A fitted model's guesses for real and hypothetical materials.

ML-r2SCAN with HSE06 band edges run on Be2GeSiAs4 [I-4], Al-on-Be substitution (AlBe), at the chemical potential limit most favorable to the defect (remark: further charges may be stable) finished: formation energy with the Fermi level at midgap = 0.40 eV
ML-r2SCAN with HSE06's shift run on hafnium aluminum yttrium oxide glass (Hf0.37Al0.35Y0.28O1.685) (remark: a learned potential made the glass; this method failed a lab check) finished: estimated Tauc gap = 5.70 eV
ML-HSE06 + SOC run on Al0.6875Ga0.3125As0.875Sb0.125/GaAs heterostructure, (001) orientation, at the in-plane lattice constant of In0.75Al0.25P (remark: this method failed a lab check) finished: CBO (GaAs − Al0.6875Ga0.3125As0.875Sb0.125) = -0.46 eV
ML-r2SCAN with HSE06's shift run on Te3S7 glass (remark: a learned potential made the glass; this method failed a lab check) finished: estimated Tauc gap = 1.18 eV
ML-r2SCAN run on ScIn7P8 [P-1] finished: electronic dielectric constant = 9.6
ML-r2SCAN, quasi-harmonic to first order run on SnNiC [P3m1] finished: αV/3 at 300 K (r2SCAN) = 11.0 ppm/K
ML-r2SCAN+rVV10 run on bilayer TiGeTe (remark: this method failed a lab check) finished: work of separation = 0.462 J/m2
ML-r2SCAN run on AgCuSb(331) slab [F-43m] finished: surface energy per unit area = 0.71 J/m2
ML-r2SCAN run on crystalline Al3Cu on amorphous Al2O3 (remark: a learned potential made the glass; this method failed a lab check) finished: effective work function (EWF) = 3.60 eV
ML-r2SCAN with HSE06's shift run on amorphous Ta68Ti32 oxide (remark: a learned potential made the glass; this method failed a lab check) finished: estimated Tauc gap = 4.34 eV
ML-r2SCAN+rVV10 with HSE06 band edges run on Ag3BiTe3 [R-3], Te vacancy (VTe) (remark: further charges may be stable) finished: (0/-1) level relative to the valence band maximum = 0.72 eV
ML-HSE06 + SOC run on InAs/Hg0.5Cd0.5Se0.625Te0.375 heterostructure, (001) orientation, at the in-plane lattice constant of CdS0.4375Te0.5625 (remark: this method failed a lab check) finished: CBO (Hg0.5Cd0.5Se0.625Te0.375 − InAs) = 0.02 eV